Estimates, from a fitted model

ML-estimated average atomic volume [Å³]:
Ni0.65Mg1.35GeO4 is 10.08
Cu2HgIn2O5 [Cm, #8] is 14.01
Li2Mn3H4S3O16 is 10.31
As4S14Tl2Zn3 is 23.7
Br7Y6 is 29.5
InLa3Se6 is 27.0
Sn4H26Br12Se15 is 20.4
AsK2Se2 is 32.1
FNOSeSi2 is 16.95
Cs2Ga2Te5Zn is 36.5
CsRb0.89F0.04Cl2.96 is 36.5
LiCoAlF6 is 10.68
CaO5Pr2Sr is 15.58
ClO7Pb6Y is 20.2
FSn12 is 27.0
Ga4N3OSr is 13.94
B7H2S6 is 14.90
Fe5La3Se12 is 23.3
Y3Bi5O12 [I-43m] is 16.02